Machine-learning estimates, not calculations

Calculations on the F interstitial complexed with the vanadium interstitial in Si-I with surrogate HSE06 hybrid DFT yield a pairing energy (positive = bound) for (F_i-vanadium_i)⁰ from F_i⁻ + vanadium_i⁺ of 1.31 eV.

With ML-estimated HSE06, we obtain for the Ag_Si-Ti_Hf complex in zircon-type HfSiO4 (remark: shallow levels aren't counted) an energy of the -1/-2 transition above the valence band top of 2.15 eV.

With ML-estimated HSE06, we obtain for palladium on the germanium site paired with a platinum atom occupying a germanium site in germanium a complex binding energy for total charge -2 of 0.8 eV.

With ML-HSE06, we obtain for Y on Hf's site next to interstitial O in monoclinic HfO2 (space group P21/c) a fixed-charge binding energy (q = +1) of 0.94 eV.

With ML-HSE06, we obtain for substitutional Ta on the Zn sublattice beside F substituting for O in wurtzite ZnO an energy gain upon F_O(+1) + Ta_Zn(+3) → F_O–Ta_Zn(+4) of -1.55 eV.

With ML-estimated HSE06, we obtain for Ni at an interstitial site paired with substitutional Be on the Mg site at nearest-neighbour distance in MgO (space group Fm-3m) a complex binding energy for total charge +2 of 1.14 eV.

With estimated HSE06, we obtain for a vacant Zr site beside Mg at a Zr site in monoclinic ZrO2 (space group P21/c) a charge-conserving binding energy for Mg_Zr(-2) + v_Zr(-2) → Mg_Zr–v_Zr(-4) of 0.16 eV.

Calculations on the Cr interstitial and one B atom in place of a host Si atom on neighbouring sites in 3C-SiC with ML-predicted HSE06 (remark: shallow levels aren't counted) yield a +2/+1 charge-state transition energy above the VBM of 0.46 eV.